Surrogate-model predictions

Crystal, Theory, Remark, Interfacial work of separation [J/m2]
interface between Pt(111) and Ti₂N(101), ML-estimated r2SCAN+rVV10, "this method has passed no lab check, and failed one on pairs that react", 4.55
cubic MgAu(110)/tetragonal CuGaS₂(110) stack, ML-estimated r2SCAN+rVV10, this method failed a lab check: work of separation, 0.99
cubic NdS(100)/tetragonal Ba₂Nb₅O₉(001) stack, ML-estimated r2SCAN+rVV10, -, 1.98
Tl(0001) on Y-ended YB2(11−21) (aluminium diboride structure), ML-estimated r2SCAN+rVV10, "this method has passed no lab check, and failed one on pairs that react", 1.33
cubic LuIr₂(110)/rhombohedral CdCN₂(011̄2) stack, ML-estimated r2SCAN+rVV10, this method failed a lab check: work of separation, 1.72
cubic Cu₃Au(100)/trigonal V₆C₅(0001) stack, ML-estimated r2SCAN+rVV10, -, 4.28
orthorhombic Rh₂O₃(010)/cubic LiCl(100) stack, ML-estimated r2SCAN+rVV10, -, 0.78
tetragonal TaO₂(100)/SnSe(100) (Pnma) stack, ML-estimated r2SCAN+rVV10, this method failed a lab check: work of separation, 0.28